Machine-learning estimates, not calculations

Formula & Space group & Case & Functional & Remark & Result \\
\hline
β-silicon nitride & P6$_3$/m & C$_{\mathrm{Si}}$–Nb$_{\mathrm{Si}}$ complex & ML-predicted HSE06 & - & E$_{bind}$ (energy cost of separating the pair) for C$_{\mathrm{Si}}^{0}$ + Nb$_{\mathrm{Si}}^{0}$ ⇌ (C$_{\mathrm{Si}}$–Nb$_{\mathrm{Si}}$)$^{0}$ 0.99 eV \\
zinc selenide & - & In$_{\mathrm{Zn}}$–V$_{\mathrm{Zn}}$ complex & ML-estimated HSE06 & shallow levels aren't counted & (+/0) defect level above the top of the valence band 0.34 eV \\
IGZO & P2/m & F$_{\mathrm{O}}$–W$_{\mathrm{Zn}}$ complex, long-range-ordered alloy & ML-predicted HSE06 & shallow levels aren't counted & (3+/2+) defect level above the top of the valence band 2.28 eV \\
β-gallium(III) oxide & - & Ag$_{\mathrm{Ga}}$–Ge$_{\mathrm{Ga}}$ complex & estimated HSE06 & shallow levels aren't counted & (+/0) defect level below the bottom of the conduction band 3.03 eV \\
monoclinic hafnia & - & Be$_{\mathrm{Hf}}$–O$_{\mathrm{i}}$ complex & ML-HSE06 & - & E$_{bind}$ (energy cost of separating the pair) for Be$_{\mathrm{Hf}}^{2-}$ + O$_{\mathrm{i}}^{0}$ ⇌ (Be$_{\mathrm{Hf}}$–O$_{\mathrm{i}}$)$^{2-}$ 0.89 eV \\
4H-silicon carbide & P6$_3$mc & V$_{\mathrm{C}}$–F$_{\mathrm{i}}$ complex & ML-predicted HSE06 & - & E$_{bind}$ (energy cost of separating the pair) for Fermi energy at the valence band edge 1.88 eV \\
gallium nitride & - & Nb$_{\mathrm{Ga}}$–Li$_{\mathrm{i}}$ complex & estimated HSE06 & - & E$_{bind}$ (energy cost of separating the pair) for Nb$_{\mathrm{Ga}}^{+}$ + Li$_{\mathrm{i}}^{+}$ ⇌ (Nb$_{\mathrm{Ga}}$–Li$_{\mathrm{i}}$)$^{2+}$ -0.29 eV \\
aluminum nitride & - & Ga$_{\mathrm{Al}}$–Sb$_{\mathrm{Al}}$ complex & estimated HSE06 & shallow levels aren't counted & (2+/0) defect level above the top of the valence band 3.6 eV \\
GaAs & F-43m & S migration by the interstitial mechanism, zinc-blende, charge +2 & surrogate r²SCAN & - & migration barrier 1.1 eV \\
wurtzite beryllium oxide & P6$_3$mc & zirconium hopping between interstitial positions, doubly positive & surrogate HSE06 & - & migration barrier 1.83 eV \\
bixbyite indium(III) oxide & Ia$\bar{3}$ & Sb$_{\mathrm{In}}$–V$_{\mathrm{O}}$ complex & ML-estimated HSE06 & - & E$_{bind}$ (energy cost of separating the pair) for Sb$_{\mathrm{In}}^{2+}$ + V$_{\mathrm{O}}^{+}$ ⇌ (Sb$_{\mathrm{In}}$–V$_{\mathrm{O}}$)$^{3+}$ -0.78 eV \\
orthorhombic nickel monosilicide & Pnma & lithium–vacancy pair moving on the silicon sublattice & estimated r²SCAN & - & migration barrier 1.57 eV \\
quartz (silica) & P3$_2$21 & S$_{\mathrm{O}}$–C$_{\mathrm{i}}$ complex & surrogate HSE06 & - & E$_{bind}$ (energy cost of separating the pair) for Fermi energy at mid-gap 1.07 eV \\
monoclinic zirconium dioxide & P2$_1$/c & Hf$_{\mathrm{Zr}}$–P$_{\mathrm{Zr}}$ complex & surrogate HSE06 & - & E$_{bind}$ (energy cost of separating the pair) for neutral defects 0.02 eV \\
AlAs & F-43m & Mo migration by the interstitial mechanism, zinc-blende, charge +4 & ML-predicted r²SCAN & - & migration barrier 1.8 eV \\
sinoite (disilicon dinitride oxide) & - & Cd$_{\mathrm{Si}}$–Ga$_{\mathrm{Si}}$ complex & surrogate HSE06 & - & E$_{bind}$ (energy cost of separating the pair) for Cd$_{\mathrm{Si}}^{-}$ + Ga$_{\mathrm{Si}}^{-}$ ⇌ (Cd$_{\mathrm{Si}}$–Ga$_{\mathrm{Si}}$)$^{2-}$ -0.46 eV \\